Output of a DFT surrogate for known or invented materials:

With ML-PBEsol, we obtain for Ni2HfMo [P63/mmc] an estimated E$_{g}$ of 0.00 eV.
Calculations on amorphous Sm0.5Mg0.5O1.71N0.19 on GaN with ML-r2SCAN with hybrid band edges (remark: a learned potential made the glass; this method failed a lab check; 4f levels left out) yield a CBO (Sm$_{0.5}$Mg$_{0.5}$O$_{1.71}$N$_{0.19}$ relative to GaN) of 1.35 eV.
Calculations on Sc$_{6}$Sn$_{2}$O (0001) [P-3m1] with ML-r²SCAN yield a surface formation energy of 1.11 J m⁻².
With ML-r2SCAN+rVV10, we obtain for SnI$_{2}$ (010) [Ibam] an ionization energy of 5.98 eV.
Calculations on Mg vacancy diffusion in MgP$_{2}$Se$_{4}$ [I4$_{1}$/a] (ion charge: 2, path: the easiest) with ML-r2SCAN+U on a learned potential's paths yield a migration barrier E$_{m}$ of 0.91 eV.
Calculations on Pb$_{3}$InTe$_{4}$ [P-1] with ML-evGW0 yield an estimated E$_{g}$ of 0.65 eV.
Calculations on CuZn(110) on top of lithium metasilicate-structured Li$_{2}$SiO$_{3}$(100) with ML-r2SCAN+rVV10 (remark: this method failed a lab check) yield a work of separation of 0.45 J m⁻².
With ML-r2SCAN+rVV10, we obtain for Zr$_{3}$NbO [Pm-3m] a B$_{0}$ of 156 GPa.
Calculations on BiMgTe$_{2}$Cl [C2/m] with ML-r2SCAN+rVV10 yield a hole effective mass of 0.70 m_e.
With ML-r2SCAN+rVV10 with HSE06 band edges, we obtain for Pt(111) on top of wurtzite-structured ZnO(10−10) an n-type Schottky barrier of 0.72 eV.
With an ML model of the study of adsorption in HSE06 (starting from r2SCAN+rVV10's structures), we obtain for the (10-13) surface of Al3InN2 [P63/mmc] a HSE06 adsorption energy of HCOO of -2.85 eV.
Calculations on CaU$_{2}$O$_{2}$Cl$_{10}$ [P-1] with ML-HSE06 yield an estimated E$_{g}$ of 3.31 eV.
Calculations on melt-quenched amorphous 56MgO·19Al$_{2}$O$_{3}$·25SiO$_{2}$ with ML-r²SCAN (remark: a learned potential made the glass) yield an estimated electronic band gap taking tail states into account of 3.96 eV.
Calculations on Pd$_{16}$N$_{3}$ (310) [C2/c] with ML-r²SCAN yield a workfunction of 5.03 eV.
Calculations on SrCo3Mn4O12 [Im-3] with ML-r2SCAN+U yield a B$_{0}$ of 211 GPa.
Calculations on the PbSnO$_{3}$/K$_{0.5}$Na$_{0.5}$Ta$_{0.5}$Nb$_{0.5}$O$_{3}$ heterojunction on a (001) Sr$_{0.5}$Pb$_{0.5}$ZrO$_{3}$ substrate with an ML model of a dielectric-dependent hybrid + spin-orbit coupling (remark: this method failed a lab check) yield a hole barrier from PbSnO$_{3}$ into K$_{0.5}$Na$_{0.5}$Ta$_{0.5}$Nb$_{0.5}$O$_{3}$ of 0.28 eV.
With ML-r2SCAN with HSE06's shift, we obtain for amorphous As20B10Se70 (remark: a learned potential made the glass; this method failed a lab check) an estimated band gap energy by the Tauc method of 1.65 eV.
With ML-r²SCAN, we obtain for the Ge_Mn + Mn_Ge antisite pair in ScMn$_{6}$Ge$_{6}$ [P6/mmm] (charge: 0) a site-exchange energy for two neighboring atoms of 2.45 eV.
With ML-r2SCAN+rVV10, we obtain for Ho$_{2}$Se$_{3}$ (101) [Pnma] (from the bulk band edges) (remark: 4f levels left out) an ionization energy of 5.82 eV.
Calculations on ZnO(000-1) contacted by WNi$_{4}$ with ML-r2SCAN with HSE06 band edges (remark: this method failed a lab check) yield an n-type Schottky barrier of 0.12 eV.
Calculations on PbHfTl2S6 [R3] with ML-r2SCAN+rVV10 yield a hole effective mass of 0.91 m_e.
Calculations on Se on Cl's site in Si2AsSbCl2 [P21] with an ML model of the study of a defect (r2SCAN+rVV10, against HSE06's band edges, with one trapped carrier's self-interaction removed) (remark: further charges may be stable) yield a defect formation enthalpy at mid-gap E$_{F}$ under the growth conditions most favourable to the defect of 0.82 eV.
Calculations on a-Fe$_{63}$Co$_{9}$Si$_{9}$B$_{19}$ with ML-r²SCAN (remark: a learned potential made the glass) yield a density ρ of 7.14 g/cc.
With ML-r2SCAN+rVV10, we obtain for K$_{2}$LaSb$_{4}$O$_{12}$Br (11-23) [R-3] a surface formation energy of 0.76 J m⁻².